Machine-learning estimates, not calculations

crystal	theory	remark	work of separation per unit area [J m⁻²]
P-6m2 WC(10-11) on P21212 Pd7Se4(100)	ML-estimated r²SCAN+rVV10	-	3.2
P-3m1 Ta2C(01-11) on Pm-3m CsBr(110)	ML-estimated r²SCAN+rVV10	this method failed a lab check: work of separation	0.5
tetragonal BaMoO4(001) on an orthorhombic BaZnF4(010) substrate	ML-estimated r²SCAN+rVV10	-	0.6
tetragonal PtS(112) on a hexagonal MoTe2(0001) substrate	ML-estimated r²SCAN+rVV10	-	0.7
SiO2(001) (I-42d) on a hexagonal BaNiO3(11-20) substrate	ML-estimated r²SCAN+rVV10	-	2.7
orthorhombic Pd3S(111) on a cubic TmIn3(100) substrate	ML-estimated r²SCAN+rVV10	-	3.1
P6222 TaGe2(10-10) on C2/c LaNbO4(110)	ML-estimated r²SCAN+rVV10	this method failed a lab check: work of separation	1.6
orthorhombic Pd3S(110) on a monoclinic Pt5Se4(001) substrate	ML-estimated r²SCAN+rVV10	-	2